formula & space group & case & method & remark & result \\
\hline
Sc$_{8}$As$_{6}$Se(100) slab & Fm$\bar{3}$m, no. 225 & - & ML-r2SCAN & - & tensile surface stress averaged over directions 1.6 N/m \\
Fr$_{5}$CuAs$_{2}$ & P$\bar{6}$m2, no. 187 & - & ML-r2SCAN+rVV10 shifted to the HSE06 gap & - & efficiency of an ideal solar cell 0.5 μm thick by direct absorption 6 % \\
In15GaBi4 & P4/mmm & - & ML-r2SCAN+rVV10 & - & lowest plasma frequency 6.1 eV \\
NiSr$_{3}$ & Cmcm, no. 63 & - & ML-r2SCAN & - & interband ε2 (1.5 eV) 17 \\
Bi$_{2}$Al$_{3}$CoZr$_{3}$ & P$\bar{6}$2m, no. 189 & - & ML-r2SCAN & - & daylight through a 10 nm film 21 % \\
SiSbSe$_{3}$ & R$\bar{3}$, no. 148 & - & ML-r2SCAN+rVV10 & - & electron mass (along c) 0.4 m_e \\
PtCu$_{3}$Zn$_{26}$Eu$_{2}$Sr$_{3}$ & C2/m, no. 12 & - & ML-r2SCAN & - & cohesive energy 2.1 eV/atom \\
TlCl$_{5}$ & Cm, no. 8 & - & ML-r2SCAN + spin-orbit coupling & - & r2SCAN gap with the coupling 2.3 eV \\
Fe$_{2}$InAl & Fm$\bar{3}$m, no. 225 & - & ML-r2SCAN & - & reflectance (650 nm) 53 % \\
MoTiCa$_{2}$O$_{6}$ & Aem2, no. 39 & - & ML-r2SCAN+U & - & distance to the next valence band of its spin 0.01 eV \\
BiAg & P4/mmm, no. 123 & - & ML-r2SCAN+rVV10 & - & rms Fermi velocity 12 ×10⁵ m/s \\
Ca$_{2}$Ga(20$\bar{1}$) slab & C2/m, no. 12 & - & ML-r2SCAN & - & tensile surface stress averaged over directions 0.4 N/m \\
HfGeTe$_{4}$ & Cmc2$_{1}$, no. 36 & - & ML-r2SCAN+rVV10 & - & vibrational free energy (200 K) -13 meV/atom \\
FePdLa & Pnma, no. 62 & - & ML-r2SCAN & - & states at Fermi level 0.7 per eV per atom \\
Mn2ZnIn4Ge3Te12 & P1 & - & ML-r2SCAN+rVV10 and PBEsol+U & - & largest longitudinal d 3 pC/N \\
Na$_{9}$Te$_{6}$As$_{7}$ & P6$_{3}$/mmc, no. 194 & - & ML-r2SCAN & - & strongest infrared line 176 cm-1 \\
Co$_{8}$Pt$_{3}$Sb & P3m1, no. 156 & - & ML-r2SCAN & - & density 12 g/cm³ \\
MnRaO$_{3}$ & P$\bar{3}$m1, no. 164 & - & ML-r2SCAN+U and HSE06 & - & strongest infrared line's intensity 2340 km/mol \\
Al$_{2}$SbP & I$\bar{4}$2d, no. 122 & point defect P$_{\mathrm{i}}$, optimal growth conditions for forming the defect & ML-r2SCAN+rVV10 with HSE06 band edges & further charges may be stable & formation energy with Fermi level at valence band top (charge +2) 2.8 eV \\
ScPt$_{3}$Ca$_{2}$Si$_{4}$ & P$\bar{4}$m2, no. 115 & - & ML-r2SCAN & - & cohesive energy with spin-orbit coupling 5.2 eV/atom \\
Mg$_{2}$MnPtTi$_{2}$ & P$\bar{6}$m2, no. 187 & - & ML-r2SCAN & - & spin polarisation of current 16 % \\
GeS & Imm2, no. 44 & - & ML-r2SCAN+rVV10 shifted to the HSE06 gap & - & predicted onset above band gap 0.79 eV \\
RhYTeO$_{6}$ & P$\bar{3}$1c, no. 163 & - & ML-r2SCAN & - & electron mass (along c) 7 m_e \\
Cu5Si2MoHS2 & P21/c & - & ML-r2SCAN & - & least unscreened plasma energy over polarisations 1.3 eV \\